Properties predicted by machine learning for known or invented materials (not first-principles results):

ML-r2SCAN+rVV10 predicts that Pd$_2$B (101) (Pnnm)/B (10$\bar{1}$1) (R$\bar{3}$m) (remark: this method failed a lab check) has an ideal work of separation of 3.33 J m-2.

ML-r2SCAN+rVV10 gives NaCl (100) (Fm$\bar{3}$m)/Na$_2$Te (111) (Fm$\bar{3}$m) (remark: this method failed a lab check) an ideal work of separation of 0.25 J m-2.

ML-r2SCAN+rVV10 gives RuSi (110) (P2$_1$3)/Sb$_2$Te$_3$ (0001) (R$\bar{3}$m) (remark: this method failed a lab check) an ideal work of separation of 1.12 J m-2.

ML-r2SCAN+rVV10 gives HfZrO$_4$ (110) (P$\bar{1}$) [baddeleyite (110)]/CuInS$_2$ (101) (I$\bar{4}$2d) (remark: this method failed a lab check) an ideal work of separation of 0.99 J m-2.

ML-r2SCAN+rVV10 gives P63/mmc Ru(10-11) on Pbcn CaNb2O6(010) (remark: this method failed a lab check) an ideal work of separation of 1.59 J m-2.

ML-r2SCAN+rVV10 predicts that P63/mmc Zr(10-11) on F-43m GaSb(110) (remark: this method failed a lab check) has an ideal work of separation of 2.44 J m-2.

ML-r2SCAN+rVV10 predicts that BaAu$_2$P$_4$ (011) (Fddd)/CaZnF$_4$ (112) (I4$_1$/a) (remark: this method failed a lab check) has an ideal work of separation of 0.76 J m-2.

ML-r2SCAN+rVV10 gives KLaTe$_2$ (10$\bar{1}$4) (R$\bar{3}$m)/SrTiO$_3$ (110) (Pm$\bar{3}$m) (remark: this method failed a lab check) an ideal work of separation of 0.71 J m-2.